These calculated values have been blurred a little, so none is exact

With approximate HSE, we obtain for the Oᵢ-Hᵢ complex in monoclinic hafnium oxide an ε(+2/+1) − Ev of 0.64 eV.